Estimated by a model fitted to DFT

Formula, Space group, System, Functional, Remark, Result
beta-gallium(III) oxide, -, Mo–Cl defect pair (Mo_Ga–Cl_O), ML-predicted HSE06, -, complex binding energy for neutral defects (positive if bound) 0.02 eV
4H-silicon carbide, -, "C-vacancy-assisted migration of C-site O, -1 charge state", ML-r2SCAN, -, migration barrier 3.24 eV
BAs, F-43m, "Mo migration by the interstitial mechanism, zinc-blende, charge +1", ML-predicted r2SCAN, -, migration barrier 2.36 eV
2H-WS2, P63/mmc, N on S's site next to Si on W's site, ML-predicted HSE06, shallow levels aren't counted, acceptor level (0/1−) above Ev 0.22 eV
c-silicon, -, Mn–Pt defect pair (Mn_i–Pt_Si), ML-HSE06, -, complex binding energy for neutral defects (positive if bound) 1.57 eV
HfO2, Pca21, Ba on Hf's site next to interstitial Na, ML-estimated HSE06, shallow levels aren't counted, transition level (1−/3−) above Ev 5.77 eV
hexagonal gallium nitride, -, Ga–C defect pair (Ga_i–C_i), surrogate HSE06, shallow levels aren't counted, donor level (1+/0) above Ev 2.76 eV
A-type lanthana, -, N–K defect pair (N_O–K_La), estimated HSE06, shallow levels aren't counted, transition level (2+/0) above Ev 2.05 eV
cubic diamond (carbon), -, Sn–Se defect pair (Sn_C–Se_C), estimated HSE06, -, complex binding energy for (Se_C–Sn_C) (q = 0) from Se_C (q = 0) + Sn_C (q = 0) (positive if bound) -0.98 eV
alpha-Al2O3, R-3c, Ta on Al's site next to a vacancy of O, ML-HSE06, -, complex binding energy for Fermi level in the middle of the gap (positive if bound) 1.08 eV
zinc-blende gallium arsenide, F-43m, C–Y defect pair (C_i–Y_Ga), surrogate HSE06, -, complex binding energy for (Y_Ga–C_i) (q = 0) from Y_Ga (q = 0) + C_i (q = 0) (positive if bound) 0.39 eV
alpha-quartz silica, -, O–N defect pair (O_i–N_O), estimated HSE06, -, complex binding energy for (N_O–O_i) (q = -1) from N_O (q = -1) + O_i (q = 0) (positive if bound) 1.98 eV